Machine-learning estimates, not calculations

ML-r2SCAN+rVV10 run on Be(0001) on Mo5Si3(101) (W5Si3 structure) (remark: this method has passed no lab check, and failed one on pairs that react) finished: work of separation (WoS) = 3.44 J/m2
ML-r2SCAN+rVV10 run on hexagonal Nb2AlC(0001) on cubic ZnS(110) (remark: this method failed a lab check: work of separation) finished: work of interfacial separation = 2.89 J/m2